Estimates for ideal, clean interfaces

| formula | method | remark | work of separation [J m-2] |
|---|---|---|---|
| PdHg(110) on an YNi2(111) substrate | ML-estimated r2SCAN+rVV10 | - | 2.83 |
| Sm2O2Te(103) on a PbBrF(001) substrate | ML-estimated r2SCAN+rVV10 | - | 0.5 |
| Ni3S2(01-12) on a Sc5Si3(10-10) substrate | ML-estimated r2SCAN+rVV10 | - | 3.69 |
| VRh3(111) on a TbMg(100) substrate | ML-estimated r2SCAN+rVV10 | - | 3.5 |
| R-3m Pt2Te3(0001) on Fm-3m SrF2(111) | ML-estimated r2SCAN+rVV10 | this method failed a lab check: work of separation | 0.3 |
| Pd(111)/AlPO4(10−12) stack | ML-estimated r2SCAN+rVV10 | this method failed a lab check: a work of adhesion's change between two substrates | 0.65 |
| NdHg(110) on a Cu2GeS3(010) substrate | ML-estimated r2SCAN+rVV10 | this method failed a lab check: work of separation | 1.92 |
| Ir(110) on a Cu2CdSiSe4(010) substrate | ML-estimated r2SCAN+rVV10 | this method failed a lab check: work of separation | 1.93 |
| I4/mmm In(001) on P63/mmc MoS2(0001) | ML-estimated r2SCAN+rVV10 | this method failed a lab check: work of separation | 0.41 |
| TiAl3(001) on a HfSi2(001) substrate | ML-estimated r2SCAN+rVV10 | - | 3.33 |
| Ba3SnO(110) on a TiGa3(112) substrate | ML-estimated r2SCAN+rVV10 | - | 1.01 |
| YB2(10-10) on a Ga(100) substrate | ML-estimated r2SCAN+rVV10 | - | 2.8 |
| Pm-3m FeCo(110) on P42/mnm GeO2(110) | ML-estimated r2SCAN+rVV10 | this method failed a lab check: work of separation | 1.52 |
| NiSi2(111) on a Ge2Sb2Te5(0001) substrate | ML-estimated r2SCAN+rVV10 | this method failed a lab check: work of separation | 0.48 |
| NbAs(001) on a TiB2(10-12) substrate | ML-estimated r2SCAN+rVV10 | - | 4.19 |
| BaNb4O6(001) on a SrAs(10-10) substrate | ML-estimated r2SCAN+rVV10 | this method failed a lab check: work of separation | 1.3 |
| Pm-3m TbZn(100) on F-43m BAs(110) | ML-estimated r2SCAN+rVV10 | this method failed a lab check: work of separation | 2.76 |
| TiAl(101)/VSi2(0001) stack | ML-estimated r2SCAN+rVV10 | this method has passed no lab check, and failed one on pairs that react | 3.66 |
| Os(0001)/YAlO3(001) stack | ML-estimated r2SCAN+rVV10 | this method failed a lab check: a work of adhesion's change between two substrates | 1.69 |
| Ti5Si4(101) on an YN(100) substrate | ML-estimated r2SCAN+rVV10 | this method failed a lab check: work of separation | 1.51 |
| Co2FeAl(110) on an InSb(110) substrate | ML-estimated r2SCAN+rVV10 | this method failed a lab check: work of separation | 1.82 |
| ZrTe(11-20) on a MgAg(100) substrate | ML-estimated r2SCAN+rVV10 | - | 1.39 |
| Mg3P2(110) on a Pb3O4(100) substrate | ML-estimated r2SCAN+rVV10 | - | 1.59 |
| Cr(110)/Mo-terminated MoB2(0001) stack | ML-estimated r2SCAN+rVV10 | this method has passed no lab check, and failed one on pairs that react | 4.71 |